Task: estimate the ML-r²SCAN+U result for VIr₉SeO₂₂ (space group No. 1).
Answer: average linear thermal expansion coefficient at 300 K 4.5 ppm/°C

Q: What does ML-r²SCAN+rVV10 give for a neutral Ga vacancy defect (Vac_Ga) in Pr₆GaTe₃S₂ (space group No. 12) (Ga-rich growth conditions)?
A: The formation energy E_f is 2.09 eV.

Task: estimate the ML-DFT (r2SCAN) result for Be in the Cu matrix (T = 500 K).
Answer: Gibbs energy of GB segregation -0.41 eV

Q: What does ML-r²SCAN+rVV10 give for ZnMnIn4S8 (space group Cm) (remark: without LO-TO splitting)?
A: The highest optical phonon frequency at Γ is 362 cm⁻¹.

Task: estimate the ML-HSE06 + spin-orbit coupling result for the junction between AlAs₁₋ₓSbₓ (x = 0.875) and Hg₀.₄₃₇₅Cd₀.₅₆₂₅S₀.₆₈₇₅Te₀.₃₁₂₅, (110) orientation, at the in-plane lattice constant of GaSb (remark: this method failed a lab check).
Answer: conduction band offset ΔEc (positive if lower in AlAs₀.₁₂₅Sb₀.₈₇₅) -1.42 eV

Task: estimate the ML-DFT (r2SCAN) result for Sr₃Y₃Al₄In₈Sn₆ (space group No. 1).
Answer: bulk modulus B 50.2 GPa

Q: What does ML-DFT (r2SCAN) give for MnNi₂(001) (space group No. 123)?
A: The work function is 4.39 eV.

Q: What does ML-DFT (r2SCAN) give for the (001) surface of YSc5Pd6 (space group P4/mmm)?
A: The work function is 2.75 eV.

Task: estimate the ML-r²SCAN, without spin-orbit coupling, averaged at 300 K, over all directions result for Rb₂PbO₂ (space group No. 2).
Answer: average hole effective mass 3.5 m0

Q: What does ML-DFT (r2SCAN) give for YCuZn (space group No. 62)?
A: The rigidity modulus is 25.5 GPa.

Task: estimate the ML-r²SCAN+rVV10 result for amorphous In38Sn25Si25Zn12 oxide (remark: a learned potential made the glass).
Answer: mass density ρm 5.55 g/cm3

Task: estimate the ML-DFT (r2SCAN) result for Zn₂Ti₃O₈ (space group No. 159).
Answer: effective mass of electrons 2.35 m0